Estimates for ideal, clean interfaces

Crystal; Theory; Remark; Work of separation [J/m²]
film of BaTiO3 (11-20) [R3m] on Na3AgO2 (110) [Ibam]; estimated r²SCAN+rVV10; -; 1.2
Y (0001) on a TaN-terminated TaN (11−21) (ε-TaN structure) substrate; estimated r²SCAN+rVV10; this method has passed no lab check, and failed one on pairs that react; 3.3